Estimated by a model fitted to DFT

Q: What does ML-predicted r2SCAN+rVV10 give for a tetragonal NbRu (111)/cubic ZrRh₃ (110) junction?
A: The interfacial work of separation is 5.69 J m-2.

Task: estimate the ML-predicted r2SCAN+rVV10 result for a cubic La (111)/hexagonal CaAgAs (101̄0) junction (remark: this method failed a lab check: work of separation).
Answer: interfacial work of separation 2.17 J m-2

Task: estimate the ML-predicted r2SCAN+rVV10 result for a rhombohedral Bi₄Se₃ (0001)/hexagonal ZnS (101̄0) [4H polytype] junction (remark: this method failed a lab check: work of separation).
Answer: interfacial work of separation 0.34 J m-2

Q: What does ML-predicted r2SCAN+rVV10 give for Au(111) on B-ended ScB2(0001) (aluminium diboride structure) (remark: this method has passed no lab check, and failed one on pairs that react)?
A: The interfacial work of separation is 2.66 J m-2.

Task: estimate the ML-predicted r2SCAN+rVV10 result for a bct In (001)/hexagonal Pt₂Ge (101̄1) junction.
Answer: interfacial work of separation 2.58 J m-2

Q: What does ML-predicted r2SCAN+rVV10 give for a tetragonal Zr₂Ni (101)/orthorhombic InI (111) junction (remark: this method failed a lab check: work of separation)?
A: The interfacial work of separation is 1.77 J m-2.

Q: What does ML-predicted r2SCAN+rVV10 give for an orthorhombic TiSi (110)/cubic YbHg (100) junction?
A: The interfacial work of separation is 2.19 J m-2.

Task: estimate the ML-predicted r2SCAN+rVV10 result for a rhombohedral PdCoO₂ (0001)/orthorhombic YGe (010) junction.
Answer: interfacial work of separation 4.77 J m-2

Q: What does ML-predicted r2SCAN+rVV10 give for Pm-3m Cu3Au(100) on R-3m NaLuS2(10-14) (remark: this method failed a lab check: work of separation)?
A: The interfacial work of separation is 1.17 J m-2.

Task: estimate the ML-predicted r2SCAN+rVV10 result for a cubic CoSi (110)/orthorhombic InOF (101) junction (remark: this method failed a lab check: work of separation).
Answer: interfacial work of separation 1.53 J m-2

Task: estimate the ML-predicted r2SCAN+rVV10 result for a hexagonal GaN (112̄0)/orthorhombic Bi₂GeO₅ (110) junction.
Answer: interfacial work of separation 0.91 J m-2

Task: estimate the ML-predicted r2SCAN+rVV10 result for a tetragonal RbAlF₄ (001)/orthorhombic TaVO₅ (101) junction.
Answer: interfacial work of separation 0.24 J m-2

Q: What does ML-predicted r2SCAN+rVV10 give for an orthorhombic Sb₂Se₃ (100)/cubic CsAu (100) junction?
A: The interfacial work of separation is 0.44 J m-2.

Task: estimate the ML-predicted r2SCAN+rVV10 result for a tetragonal NbAs (001)/trigonal Co₂AlSi₂ (112̄0) junction.
Answer: interfacial work of separation 4.22 J m-2

Q: What does ML-predicted r2SCAN+rVV10 give for a Zr (0001)/PtSi (011) stack (remark: this method has passed no lab check, and failed one on pairs that react)?
A: The interfacial work of separation is 4.07 J m-2.

Q: What does ML-predicted r2SCAN+rVV10 give for a Sn (100)/Si₂N₂O (010) stack (remark: this method failed its lab check)?
A: The interfacial work of separation is 1.12 J m-2.

Task: estimate the ML-predicted r2SCAN+rVV10 result for F-43m AlP(111)B on F-43m GaAs(111)A.
Answer: interfacial work of separation 2.68 J m-2

Q: What does ML-predicted r2SCAN+rVV10 give for I-4 ZnGa2S4(100) on F-43m CuCl(100)?
A: The interfacial work of separation is 1.06 J m-2.

Q: What does ML-predicted r2SCAN+rVV10 give for a ReO3-type ScF₃ (100)/tetragonal Bi₂OS₂ (001) junction?
A: The interfacial work of separation is 0.48 J m-2.

Q: What does ML-predicted r2SCAN+rVV10 give for a hexagonal BaAg₅ (0001)/cubic BaNbO₃ (111) junction?
A: The interfacial work of separation is 1.99 J m-2.

Q: What does ML-predicted r2SCAN+rVV10 give for a hexagonal Ru (0001)/tetragonal TaP (103) junction?
A: The interfacial work of separation is 4.02 J m-2.

Task: estimate the ML-predicted r2SCAN+rVV10 result for Pnma Ni3B(010) on P4/mmm TiAl(101).
Answer: interfacial work of separation 5.14 J m-2

Task: estimate the ML-predicted r2SCAN+rVV10 result for a L12 VRh₃ (100)/orthorhombic V₃B₄ (001) junction.
Answer: interfacial work of separation 5.07 J m-2

Q: What does ML-predicted r2SCAN+rVV10 give for a cubic La₂O₃ (110)/cubic GeTe (110) junction?
A: The interfacial work of separation is 0.79 J m-2.